Learned estimates of DFT results for known or invented materials

Within ML-r2SCAN, amorphous Al45As35Sc20 oxide (remark: a learned potential made the glass) is found to have a predicted bandgap energy with band tails included of 3.80 eV.
amorphous Sb12Si14Te74 was studied in ML-HSE06 (remark: a learned potential made the glass), where its predicted electronic band gap ignoring tail states equals 1.37 eV.